Provenance: each value below was estimated by a machine-learned model emulating the named method, and none was calculated or measured. Some random noise has been added.

At the surrogate HSE06 level, the pair binding energy for the Al-on-Ge substitution and one Al atom in place of a host Ge atom in adjacent positions in the SiGe lattice (remark: all defects neutral) is 0.0 eV.
Within surrogate HSE06, the trapping energy (energy released when the neutral cluster binds one more neutral interstitial) for a complex of one vacancy and two Sb on adjoining lattice sites in Ge with Co at an interstitial site attached comes to 3.1 eV.
The surrogate HSE06 functional places the binding energy (separated minus paired, all defects neutral) for a pair of adjacent defects in SiGe, ordered as zinc blende (the real alloy is random) comprising Co occupying one Si site and the Ag_Ge substitutional defect at about 0.1 eV.
At the surrogate HSE06 level, the total binding energy (neutral cluster relative to all its separate neutral parts, positive if bound) for a cluster of three C and one Ga substituted next to a vacancy in Si is 3.1 eV.
We report the surrogate HSE06 defect-pair binding energy for an extra Co atom between lattice sites in the first coordination shell of a single Ag interstitial in germanium (remark: all defects neutral) as 0.59 eV.
As for Pt occupying one Si site immediately neighbouring substitutional Co on the Si site in Si (Fd-3m), the pair binding strength (energy by which the neutral pair lies below its separate neutral constituents) with surrogate HSE06 comes out at about 0.40 eV.
